Throughout this document, values are a machine-learned model's estimates of what the named functional would produce, not calculations or measurements. Some random noise has been added.

The ML-estimated HSE06 prediction for the binding energy (cost of moving the two defects far apart, all species neutral) of Si substituting for Ga adjacent to the Sb-on-Ga substitution in zinc-blende GaAs is 0.27 eV.
Modelling the 1NN complex of interstitial S with the Ni-on-Hf substitution in HfSiO4 with ML-estimated HSE06, one finds that the neutral-pair binding energy is 4.0 eV.
The ML-estimated HSE06 functional places the defect-pair binding energy (all species neutral, positive for attraction) for the 1NN complex of the Fe_i defect with the C_Sn substitutional defect in litharge-type SnO at 2.02 eV.
Turning to orthorhombic Si2N2O with an interstitial Hf atom sitting right next to S at an interstitial site, the ML-estimated HSE06 binding energy (cost of moving the two defects far apart, all species neutral) amounts to 5.81 eV.
The value we adopt for the ML-estimated HSE06 neutral-pair binding energy of the nearest-neighbour configuration of the C-on-O substitution and a single As atom replacing O in cuprite Cu2O is 0.17 eV.
For the complex binding energy (sum of the two neutral formation energies minus that of the neutral pair) for Si occupying one S site directly beside the Cu interstitial in bulk 2H-WS2, the ML-estimated HSE06 value is about 1.9 eV.
For monolayer WS2 with an adsorbed Ta atom sitting right next to an added Cr atom on top of the layer, the ML-estimated HSE06 neutral-pair binding energy is about 2.6 eV.
The ML-estimated HSE06 number for the complex binding energy (sum of the two neutral formation energies minus that of the neutral pair) of an adsorbed B atom paired with the H-on-S substitution at nearest-neighbour distance in monolayer MoS2 is about 2.7 eV.
[ML-estimated HSE06] The pair stabilization energy (energy saved by combining two neutral defects into a neutral complex) for a single Pd adatom adjacent to an added Cr atom on top of the layer in monolayer MoSe2 is 1.8 eV.
For Au occupying one Si site in the first coordination shell of W on the Si sublattice in hafnon, HfSiO4, the ML-estimated HSE06 pair binding energy (energy of the isolated neutral defects minus that of the neutral pair) is 2.1 eV.
The ML-estimated HSE06 number for the pairwise binding energy of Bi occupying one O site immediately neighbouring the S_i defect in Hf0.5Zr0.5O2 in hafnia's polar orthorhombic form, with Hf and Zr in alternate (001) planes (remark: all defects neutral) is 1.1 eV.
The ML-estimated HSE06 pair dissociation energy (energy needed to split the neutral pair into isolated neutral defects) for the nearest-neighbour configuration of one Ti atom in an interstitial position and an extra B atom between lattice sites in cubic BN is 1.8 eV.
If you need the defect binding energy (pair and separate parts all uncharged, positive means bound) for interstitial Ti next to the Mn_i defect in SiC (F-43m), ML-estimated HSE06 gives 2.3 eV.
Method: ML-estimated HSE06; property: neutral binding energy (referenced to the two isolated neutral defects, positive if pairing is favoured); structure: the Sb-on-O substitution and a single W interstitial in adjacent positions in the Y2O3 (Ia-3) lattice; value: about 3.53 eV.
Question: For a pair of adjacent defects in bixbyite In2O3 comprising a single N atom replacing O and one H atom in place of a host O atom, what is the pair binding energy (neutral charge states, negative if unbound) in ML-estimated HSE06? Answer: 1.0 eV.
In the ML-estimated HSE06 description of the Ti interstitial and Pd substituting for Ge on neighbouring sites in rutile GeO2, the binding energy (separated minus paired, all defects neutral) is 3.9 eV.
In this work, the pair binding energy (energy of the isolated neutral defects minus that of the neutral pair) for the nearest-neighbour configuration of a single Mg atom replacing Zr and the Co-on-Zr substitution in HfZrO4 (Pc) at the ML-estimated HSE06 level is about 0.4 eV.
